Learned estimates of DFT results for real and hypothetical materials

When HfAs₃O₉ (space group Cc) is calculated with ML-r²SCAN+U, the shear modulus G is 23.4 GPa. When Ba2SrCaMg2W2O12 (space group P1) is calculated with ML-r2SCAN, the shear modulus G is 78 GPa.